Estimates, from a fitted model

For each compound: ML-estimated photoelectric work function [eV]; ML-estimated thermal conductivity [W/(m K)]; ML-estimated atomic volume Ω [Å^3]
ordered Zn0.5Cd0.5O2C2N2 | 5.31 2.37 13.62
Nd6Bi2Hf3Te2S16 | 4.84 0.70 23.8
Sb0.5025Al0.1675Se2 | 5.18 0.67 28.7
Te2Pb | 4.86 0.92 33.1
V7Al8 | 4.44 30.2 14.70
Dy2Se3 | 4.37 1.48 25.4
Au0.97Ag0.03 | 5.21 256 16.96
F | 6.54 2.33 15.15